To the reader: each result here is what a machine-learned model estimates the named functional would give, not a calculation or measurement. Some random noise has been added.

For a single P atom replacing Si in the interfacial region of erbium/silicon(111) (remark: an idealized interface), surrogate r²SCAN gives the segregation energy as -1.0 eV.
For an extra Cr atom between lattice sites at the boundary between silicon(001) and a film of TiPt3 (remark: an idealized interface), the dopant segregation energy (best interface site relative to the semiconductor interior, negative if the interface is preferred) at the surrogate r²SCAN level of theory is -1.4 eV.
With exchange and correlation described by surrogate r²SCAN, the segregation energy (best interface site versus semiconductor bulk, negative values favour pile-up) for an interstitial Zr atom at the interface that germanium(111) forms with sodium (remark: an idealized interface) is -1.58 eV.
Method: surrogate r²SCAN; property: minimum segregation energy (interface minus semiconductor interior, at the most favourable site); structure: the Pt_i defect at the interface of germanium(001) with an overlayer of a-Tm0.9Zn0.1O1.45 (remark: an idealized interface; a learned potential made the glass); value: -0.8 eV.
Applied to an interstitial B atom at the interface that SiGe(001) forms with alpha-FeSi2 (remark: an idealized interface), surrogate r²SCAN gives the energy of segregation (dopant at the optimal interface site minus dopant in the semiconductor) as about -3.3 eV.
Surrogate r²SCAN predicts the interface segregation energy (lowest-energy interface site minus semiconductor bulk site) for an interstitial B atom at the interface of ZrPt3 (relaxed from COD 1522858) on SiGe(001) (remark: an idealized interface) to be -2.2 eV.
The short answer is that the surrogate r²SCAN best-site segregation energy for the In_Si substitutional defect at the buried interface of divanadium hydride-covered silicon(001) (remark: an idealized interface) is about -1.41 eV.
According to surrogate r²SCAN, the energy of segregation (dopant at the optimal interface site minus dopant in the semiconductor) for Be occupying one Si site at the interface that silicon(110) forms with niobium (bcc) (remark: an idealized interface) equals -2.3 eV.
Our surrogate r²SCAN estimate of the best-site segregation energy for N on the Si sublattice at the buried interface of HfRh-covered silicon(111) (remark: an idealized interface) is about -1.79 eV.
We report the surrogate r²SCAN interface segregation energy for V3Ge (relaxed from COD 1538974) on SiGe(110) with Sb on a host lattice site at the interface (remark: an idealized interface) as -1.0 eV.
Density functional theory with surrogate r²SCAN puts the interface segregation energy for the Pt interstitial where ruthenium dioxide meets silicon(110) (remark: an idealized interface) at -1.3 eV.
Next is Ga occupying one Si site at an interface site in the rhodium silicide/SiGe(001) stack (remark: an idealized interface), where surrogate r²SCAN puts the segregation energy (best interface site versus semiconductor bulk, negative values favour pile-up) at -0.6 eV.
The value we adopt for the surrogate r²SCAN dopant segregation energy (best interface site relative to the semiconductor interior, negative if the interface is preferred) of Mo at an interstitial site at the silicon(110) face beneath a layer of calcium (remark: an idealized interface) is -2.3 eV.
With surrogate r²SCAN, the segregation energy (minimum dopant energy over interface sites minus its energy within the semiconductor) for S at an interstitial site at the plane of contact between palladium monosilicide and silicon(110) (remark: an idealized interface) is -2.3 eV.
Surrogate r²SCAN puts the minimum segregation energy (interface minus semiconductor interior, at the most favourable site) for a single Ag interstitial at the interface of germanium(111) with an overlayer of ytterbium (remark: an idealized interface) at about -2.39 eV.
With the surrogate r²SCAN functional, the interfacial segregation energy (energy at the preferred interface site, taking the semiconductor interior as zero) for the chromium/silicon(111) heterointerface hosting Al on the Si sublattice (remark: an idealized interface) works out to about -1.4 eV.
For the segregation energy (negative when the best interface site is more stable than a site inside the semiconductor) of the Hf_i defect located at the germanium(001)/vanadium boundary (remark: an idealized interface), surrogate r²SCAN yields -3.04 eV.
The short answer is that the surrogate r²SCAN segregation energy per atom (most stable interface position minus a position inside the semiconductor) for tin on silicon(111) with the P-on-Si substitution at the interface (remark: an idealized interface) is -0.7 eV.
